Surrogate-model predictions

estimated HSE06 run on zinc-blende GaAs, I_As substitutional defect adjacent to the P-on-Ga substitution finished: binding energy (positive if they attract) (between neutral defects) = 1.07 eV
estimated HSE06 run on CuAu-I ordered InGaAs2 (space group P-4m2), nearest-neighbour configuration of the B_In substitutional defect and an interstitial H atom, an ordered alloy finished: binding energy evaluated at the valence band's top = 0.58 eV